Estimates, from a fitted model

For each compound: ML-estimated formation enthalpy [eV/atom]; ML-estimated atomic volume [Å³]
Zr₂ThO₆: -3.92 12.94
cubic PuSe₂ (space group Fm-3m, #225): -1.62 23.3
Th₂O₃: -3.73 15.88
U₂SiAg₄O₁₀: -2.17 14.36
Gd3AlGe2U2O14: -3.30 13.24
Hg₂Zn₄Pu₃Se₁₂: -1.05 25.5
ULa₂N₃: -1.66 16.89
Th4HoPb2: -0.45 30.6
cubic Bi₂.₇₉Th₀.₂₁Ni₅O₁₂ (space group Ia-3d, #230): -1.27 11.41
Pu0.85Yb0.15B12: -0.33 8.18
PuLiRb₂Cl₆: -2.34 28.7
hexagonal ThN₅ (space group P6/mmm, #191): -0.26 14.73
UHgS₄: -0.98 23.4
Zr₇Th₁₀: -0.13 29.0
Pd₇Pu₂: -0.68 16.97
Pu₀.₆₁Th₀.₃₉H₁.₅: -0.59 14.18
UGe2O6: -2.56 12.44
MnU₂O₈: -2.90 14.09
PoSe: -0.07 30.9
Np₁₇Lu₂: -0.07 21.4
cubic DyU₄Sb₁₂ (space group Im-3, #204): -0.59 26.8
Hf2UO6: -3.76 12.73
ThTeH₂O₆: -2.03 12.06
U3Ge: -0.25 21.1
Am₂Na₄K₂Br₂O₅: -2.33 19.59
ThN₂: -1.49 13.70
hexagonal Ni₃Th (space group P6₃/mmc, #194): -0.40 15.45
TiThO₄: -3.74 13.19
Np₂Sb₃: -0.72 27.1
Y₂.₉₇Th₀.₀₃Fe₅O₁₂: -2.60 11.87
CdCl₆Fr₄: -2.01 35.9